These calculated values have been blurred a little, so none is exact.

For a system consisting of a phosphorus-on-indium antisite defect adjacent to a silicon-for-indium substitution in zinc-blende indium(III) phosphide, the approximate DFT-HSE06 binding energy (positive if they attract) (between neutral defects) is about 0.7 eV.
The table lists the approximate DFT-HSE06 binding energy (positive if they attract) (between neutral defects) for an indium-for-tin substitution adjacent to a niobium-for-tin substitution in rutile stannic oxide as about 3.42 eV.
The approximate DFT-HSE06 value of the binding energy (positive if they attract) (between neutral defects) for an aluminum-for-zirconium substitution adjacent to a tantalum-for-hafnium substitution in HZO (HfZrO4) (Pc, modeled as an ordered alloy) is 3.92 eV.
System: a substitutional sulfur atom adjacent to a substitutional zinc atom in diamond cubic silicon; functional: approximate DFT-HSE06; binding energy (positive if they attract) (between neutral defects): 3.15 eV.
The value we adopt for the approximate DFT-HSE06 binding energy (positive if they attract) (between neutral defects) of a native carbon interstitial adjacent to a native carbon interstitial in carbon (C) (Fd-3m) is about 6.95 eV.
Density functional theory with approximate DFT-HSE06 puts the binding energy (positive if they attract) (between neutral defects) for a carbon-for-oxygen substitution adjacent to a hafnium-for-indium substitution in c-indium sesquioxide at -0.51 eV.
Method: approximate DFT-HSE06; property: binding energy (positive if they attract) (between neutral defects); structure: a lithium-for-gallium substitution adjacent to a silicon-for-gallium substitution in hexagonal gallium(III) nitride; value: 3.72 eV.
For the binding energy (positive if they attract) (between neutral defects) for a beryllium-for-silicon substitution adjacent to a titanium-for-silicon substitution in 4H-silicon carbide, the approximate DFT-HSE06 value is about 0.01 eV.
